non-crystalline 59La2O3–41Ta2O5 (mol%)
functional: ML-r2SCAN+rVV10
remark: a learned potential made the glass
energy of formation from the elements: -3.5 eV per atom

non-crystalline Al0.51Ba0.2Si0.17La0.12O1.044N0.294
functional: ML-r2SCAN+rVV10
remark: a learned potential made the glass
energy of formation from the elements: -2.8 eV per atom

non-crystalline 66.7HfO2–18.7B2O3–14.7Ta2O5 (mol%)
functional: ML-r2SCAN+rVV10
remark: a learned potential made the glass
energy of formation from the elements: -3.2 eV per atom

a-Ca70Ti21B9
functional: ML-r²SCAN
remark: a learned potential made the glass
energy of formation from the elements: 0.1 eV per atom

amorphous B26N32H34Si8 at 1.893 g/cm³
functional: ML-r2SCAN+rVV10
remark: a learned potential made the glass
energy of formation from the elements: -0.7 eV per atom

non-crystalline 69.9SnO2–22.6WO3–7.5In2O3 (mol%)
functional: ML-r2SCAN+rVV10
remark: a learned potential made the glass
energy of formation from the elements: -1.9 eV per atom

non-crystalline 93Ta2O5–7Al2O3 (mol%)
functional: ML-r2SCAN+rVV10
remark: a learned potential made the glass
energy of formation from the elements: -3.0 eV per atom

a-Ti33Zr31Y36
functional: ML-r²SCAN
remark: a learned potential made the glass
energy of formation from the elements: 0.2 eV per atom